Machine-learning estimates, not calculations

ML-HSE06 gives the As_O–V_O complex with charge -1 in Y2O3 in Ia-3 (bixbyite) a migration energy of 3.04 eV.

ML-estimated HSE06 gives the interstitial Mo atom [+3] in SiC (3C) a migration enthalpy of 2.75 eV.

estimated HSE06 gives the interstitial Ta atom with charge -1 in Ge (diamond-cubic) a migration barrier of 1.69 eV.

estimated r2SCAN gives interstitial Pd in the 0 charge state in ZnS in F-43m (zinc-blende) a migration barrier of 0.64 eV.

ML-predicted r2SCAN gives Nb(Pt) diffusing via V(Pt) in Pt (fcc) a migration barrier of 1.38 eV.

ML-predicted r2SCAN gives the +1 state of B interstitial in Sc2O3 (bixbyite) a migration barrier of 1.84 eV.

estimated HSE06 predicts that Au in interstitial configuration in charge state +1 in YOF in R-3m (rhombohedral) has a kinetic barrier to long-range diffusion of 1.31 eV.

ML-r2SCAN gives Ga in interstitial configuration in charge state +1 in SiO2 in P3221 (α-quartz) a migration barrier of 0.29 eV.

ML-predicted r2SCAN gives Ta migration by the vacancy mechanism in BeO in P63mc (wurtzite, on Be's site, paired with a vacancy of Be, charge +1) a migration barrier of 2.68 eV.

ML-r2SCAN gives Ga-site W with an adjacent Ga vacancy carrying total charge +2 in GaSb in F-43m (zinc-blende) an activation energy for migration of 1.89 eV.

ML-estimated r2SCAN predicts that Sn in interstitial configuration with charge 0 in Ga2O3 (β-phase) has a migration energy of 0.53 eV.

surrogate r2SCAN gives the -3 state of Y on the B site paired with a B vacancy in BN in F-43m (zinc-blende) a migration barrier of 3.77 eV.

ML-r2SCAN predicts that diffusing Se interstitials in charge state -2 in orthorhombic YF3 has a migration barrier of 1.02 eV.

ML-predicted r2SCAN predicts that Fe(i) [+1] in diamond has a migration barrier of 1.21 eV.

estimated r2SCAN predicts that the +3 state of interstitial As in ZrO2 in P42/nmc (tetragonal) has a migration enthalpy of 2.03 eV.

surrogate r2SCAN gives Pd atom at an interstitial site carrying total charge +2 in ZnTe in F-43m (zinc-blende) a migration enthalpy of 0.6 eV.